Values estimated by a neural network for known or invented materials.

Bi2Li4O5 (Cmmm) by ML-r2SCAN => bulk elastic modulus 52 GPa
Zr2MoAl3 (R-3m) by ML-r2SCAN => bulk elastic modulus 137 GPa
LaPb4Sb3O13 (R3m) by ML-r2SCAN => bulk elastic modulus 130 GPa
ZnAu3Al2Ge4 (R3m) by ML-r2SCAN => bulk elastic modulus 91 GPa
SnCaO2Se (P4mm) by ML-r2SCAN => bulk elastic modulus 90 GPa
MgPd2Sc (P4/mmm) by ML-r2SCAN+rVV10 => bulk elastic modulus 115 GPa
AlV6As (Pm-3) by ML-r2SCAN => bulk elastic modulus 185 GPa
SnPd6Sc (P4/mmm) by ML-r2SCAN => bulk elastic modulus 163 GPa
SrRb2Sb4O12 (R-3) by ML-r2SCAN+rVV10 => bulk elastic modulus 70 GPa
Ni3MnNb2 (Cmmm) by ML-r2SCAN => bulk elastic modulus 184 GPa
Sn19C12Te5 (P2/m) by ML-r2SCAN => bulk elastic modulus 43 GPa
MnGdCsS3 (Cmcm) by ML-r2SCAN+rVV10 => bulk elastic modulus 31 GPa